These calculated values have been blurred a little, so none is exact

With approximate r2SCAN, we obtain for W atom at an interstitial site in charge state +2 in GaAs [F-43m] (zinc-blende, unpaired electrons: 2) (remark: The search reached its limit of time before it had tried every likely hop, so a lower path is likelier than usual; If the spin changes on the way, to 4 unpaired electrons, the barrier in r2SCAN could be as low as 1.17 eV; If the spin changes on the way, to 4 unpaired electrons, the barrier in HSE06 could be as low as 1.24 eV) a kinetic barrier to long-range diffusion (in all three dimensions) of 2.06 eV.
With approximate r2SCAN, we obtain for Sb migration by the interstitial mechanism in BN [P63/mmc] (hexagonal, charge -1) (remark: The lowest form's or the saddle's largest moves, in the smaller cell and then in HSE06, add up to over 0.8 Å, so HSE06's value is less sure) a diffusion barrier (within the (0 0 1) plane) of 0.14 eV.
With approximate r2SCAN, we obtain for Si interstitial [+4] in rutile TiO2 a kinetic barrier to long-range diffusion (along [0 0 1]) of 0.79 eV.
Calculations on interstitial Co in the 0 charge state in SiC (4H, unpaired electrons: 1) with approximate r2SCAN yield a migration barrier (within the (0 0 1) plane) of 2.19 eV.
Calculations on the Ga interstitial, q = +3 in tetragonal SrTiO3 with approximate HSE06 yield a migration barrier (in all three dimensions) of 0.15 eV.
Calculations on interstitially diffusing Sn in charge state +2 in bulk 2H-WS2 with approximate r2SCAN (remark: r2SCAN's barrier changed by -0.31 eV from the smaller supercell to the larger, so it may not be converged in the cell's size) yield a kinetic barrier to long-range diffusion (within the (0 0 1) plane) of 1.66 eV.
With approximate HSE06, we obtain for mobile interstitial N [+1] in SnO2 (rutile, unpaired electrons: 2) (remark: If the spin changes on the way, to 0 unpaired electrons, the barrier in r2SCAN could be as low as 1.06 eV; If the spin changes on the way, to 0 unpaired electrons, the barrier in HSE06 could be as low as 1.03 eV) a kinetic barrier to long-range diffusion (along [1 -1 0]) of 1.73 eV.
Calculations on the interstitial S atom [+2] in Sc2O3 [Ia-3] (bixbyite) with approximate r2SCAN yield a rate-limiting migration barrier (in all three dimensions) of 1.12 eV.
With approximate HSE06, we obtain for interstitial Al in charge state +1 in GeO2 (α-quartz) a hopping barrier for long-range diffusion (in all three dimensions) of 2.98 eV.
With approximate HSE06, we obtain for interstitial Fe in charge state +1 in diamond (unpaired electrons: 1) an energy barrier for diffusion (excluding formation) (in all three dimensions) of 1.19 eV.
Calculations on vacancy-assisted Nb on Cu sites (with V_Cu) in Cu (fcc) with approximate r2SCAN yield a migration barrier (in all three dimensions) of 0.94 eV.
Calculations on Mn_i with charge +2 in In2O3 [Ia-3] (bixbyite, unpaired electrons: 5) with approximate r2SCAN yield a hopping barrier for long-range diffusion (in all three dimensions) of 0.69 eV.
With approximate HSE06, we obtain for the interstitial Ni atom, q = 0 in ZnSe [F-43m] (zinc-blende) a rate-limiting migration barrier (in all three dimensions) of 0.6 eV.
With approximate r2SCAN, we obtain for the -4 state of the Mg_Al-V_Al pair in AlN (wurtzite) (remark: The guest and the vacancy have formal charges of one sign, so they may repel, and be kept together only by the definition) a diffusion barrier (within the (0 0 1) plane) of 2.47 eV.
Calculations on Mo interstitial in the +3 charge state in wurtzite ZnO (unpaired electrons: 3) with approximate r2SCAN (remark: In r2SCAN a form with the displaced host atom further from the guest, or the host further rearranged, lies up to 0.2 eV below the lowest compact form) yield a migration barrier (within the (0 0 1) plane) of 1.05 eV.
Calculations on vacancy-mediated Zn_Au (V_Au partner) in Au [Fm-3m] (fcc) with approximate r2SCAN yield an activation energy for migration (in all three dimensions) of 0.28 eV.
With approximate HSE06, we obtain for diffusing S interstitials with charge 0 in GaN [P63mc] (wurtzite) a migration enthalpy (within the (0 0 1) plane) of 0.76 eV.
With approximate r2SCAN, we obtain for diffusing Zr interstitials [+4] in Al2O3 (θ-phase) (remark: r2SCAN's barrier changed by +0.51 eV from the smaller supercell to the larger, so it may not be converged in the cell's size; In r2SCAN a form with the displaced host atom further from the guest, or the host further rearranged, lies up to 0.3 eV below the lowest compact form) a kinetic barrier to long-range diffusion (along [0 1 0]) of 2.04 eV.
With approximate r2SCAN, we obtain for Sn on interstitial sites [+4] in Ga2O3 (β-phase) (remark: r2SCAN's barrier changed by +0.36 eV from the smaller supercell to the larger, so it may not be converged in the cell's size; In r2SCAN a form with the displaced host atom further from the guest, or the host further rearranged, lies up to 0.5 eV below the lowest compact form) a hopping barrier for long-range diffusion (along [0 0 1]) of 0.76 eV.
Calculations on the +5 state of interstitial Ta atoms in orthorhombic YF3 with approximate r2SCAN (remark: The lowest form's or the saddle's largest moves, in the smaller cell and then in HSE06, add up to over 0.8 Å, so HSE06's value is less sure) yield a migration barrier (along [0 1 0]) of 1.6 eV.
Calculations on Zn_Mg + V_Mg complex carrying total charge -2 in MgO [Fm-3m] (rock-salt) with approximate r2SCAN (remark: 1 of the search's elastic bands or relaxations gave no result, which could hide a lower path) yield a diffusion barrier (in all three dimensions) of 2.17 eV.
Calculations on the +1 state of K(i) in Ge (diamond-cubic) with approximate HSE06 yield a migration enthalpy (in all three dimensions) of 1.09 eV.
With approximate r2SCAN, we obtain for interstitial As in charge state +1 in Si3N4 [P63/m] (β-phase) a migration energy (along [0 0 1]) of 0.08 eV.
Calculations on O-site C with an adjacent O vacancy [0] in wurtzite BeO with approximate HSE06 yield a hopping barrier for long-range diffusion (within the (0 0 1) plane) of 3.46 eV.
Calculations on diffusing Pt interstitials with charge +2 in HfZrO4 (ordered ferroelectric) with approximate r2SCAN yield a kinetic barrier to long-range diffusion (along [1 0 0]) of 2.83 eV.
Calculations on Be(i) in the +2 charge state in zinc-blende AlAs with approximate HSE06 yield a migration barrier (in all three dimensions) of 0.82 eV.
Calculations on N in interstitial configuration with charge -1 in fluorite CaF2 (unpaired electrons: 2) with approximate r2SCAN yield a hopping barrier for long-range diffusion (in all three dimensions) of 0.84 eV.
With approximate HSE06, we obtain for the 0 state of He_int in La2O3 (hexagonal) (remark: The lowest form's or the saddle's largest moves, in the smaller cell and then in HSE06, add up to over 0.8 Å, so HSE06's value is less sure) a migration barrier (within the (0 0 1) plane) of 1.1 eV.
Calculations on interstitial P carrying total charge +1 in BAs [F-43m] (zinc-blende) with approximate HSE06 yield an activation energy for migration (in all three dimensions) of 0.98 eV.
Calculations on B_i in TaN [P-6m2] (WC-type) with approximate r2SCAN yield an activation energy for migration (within the (0 0 1) plane) of 0.26 eV.
Calculations on Cl_S bound to a nearest-neighbour S vacancy in charge state +1 in zinc-blende ZnS with approximate r2SCAN yield a migration barrier (in all three dimensions) of 2.79 eV.
With approximate r2SCAN, we obtain for Co-site Mn with an adjacent Co vacancy in Co [P63/mmc] (hcp) a migration enthalpy (in all three dimensions) of 0.92 eV.